Estimates, from a fitted model

ML-estimated volume resistivity [μΩ-cm]:
TmFe₂B₂C 104
Ca₃Rh₄Bi₁₃ 120
EuBiPt 171
TbSi₄Ti₉ 91
NdCo1.71As1.7Si0.3 (I4/mmm) 114
YbMn₆Ga₄Ge₂ 143
B₂Ni₅Si 42.2
LiSc₂Ge₃ 61
Mn₀.₀₀₄Cu₀.₀₄₆Te₂Pd 50
BaCr₂P₂ 113
Ir1.08Ge0.99Si0.01 106
GdNi2As2 53
MgLuSn 53
TaPdTi5 74
Co6Ge11Te6 89
BaNdNiO₄ (I4/mmm) 146